formula & space group & functional & predicted E_g [eV] \\
\hline
CoS (cobalt monosulfide) & No. 160 & ML-r²SCAN & 0.0 \\